Within ML-r²SCAN, BaSrMgTeO6 (F-43m) is found to have a static ε_r of 17.
Within ML-r2SCAN+rVV10 with HSE06 band edges, monolayer Bi2Se3 on Au(100) (remark: this method failed a lab check) is found to have a Schottky barrier to the conduction band of -0.7 eV.